Machine-learning estimates, not calculations

| Crystal | Space group | System | Theory | Result |
|---|---|---|---|---|
| alpha-Al2O3 | - | substitutional C on the Al site next to substitutional P on the Al site | ML-HSE06 | binding energy of the complex (positive = bound) for C_Al^- + P_Al^0 → (C_Al–P_Al)^- 2.86 eV |
| wurtzite AlN | P63mc | La on Al's site next to interstitial N | ML-estimated HSE06 | binding energy of the complex (positive = bound) for La_Al^+ + N_i^2+ → (La_Al–N_i)^3+ 0.41 eV |
| β-Ga2O3 | C2/m | La on Ga's site next to interstitial H | estimated HSE06 | binding energy of the complex (positive = bound) for neutral defects 0.18 eV |
| wurtzite GaN | P63mc | substitutional Cu on the Ga site next to substitutional Li on the Ga site | ML-estimated HSE06 | binding energy of the complex (positive = bound) for n-type limit, EF = Ec -1.83 eV |
| diamond cubic Si | - | substitutional As next to a Na interstitial | ML-HSE06 | binding energy of the complex (positive = bound) for As_Si^+ + Na_i^+ → (As_Si–Na_i)^2+ -0.46 eV |
| bixbyite In2O3 | - | substitutional Ca on the In site next to a missing In atom | ML-HSE06 | binding energy of the complex (positive = bound) for Ca_In^0 + V_In^2+ → (Ca_In–V_In)^2+ 1.39 eV |
| 4H-SiC | - | substitutional Sn on the Si site next to a missing C atom | ML-predicted HSE06 | binding energy of the complex (positive = bound) for Sn_Si^0 + V_C^2+ → (Sn_Si–V_C)^2+ 1.32 eV |
| monoclinic HfO2 | P21/c | As on O's site next to a vacancy of Hf | ML-predicted HSE06 | binding energy of the complex (positive = bound) for As_O^3+ + V_Hf^0 → (As_O–V_Hf)^3+ 8.46 eV |
| zinc-blende GaAs | F-43m | substitutional C on the As site next to a F interstitial | surrogate HSE06 | binding energy of the complex (positive = bound) for EF = Ev + Eg/2 -0.1 eV |
| monoclinic ZrO2 | - | substitutional Ba on the Zr site next to substitutional P on the Zr site | ML-estimated HSE06 | binding energy of the complex (positive = bound) for neutral defects 4.09 eV |
| low quartz (SiO2) | - | substitutional F on the O site next to a Cr interstitial | ML-HSE06 | binding energy of the complex (positive = bound) for F_O^- + Cr_i^0 → (F_O–Cr_i)^- 0.97 eV |
| 2H-MoS2 | - | substitutional Re on the Mo site next to a Na interstitial | estimated HSE06 | binding energy of the complex (positive = bound) for EF = Ev + Eg/2 -0.38 eV |
| cubic diamond (C) | - | interstitial C next to a Li interstitial | estimated HSE06 | binding energy of the complex (positive = bound) for C_i^0 + Li_i^+ → (C_i–Li_i)^+ 2.14 eV |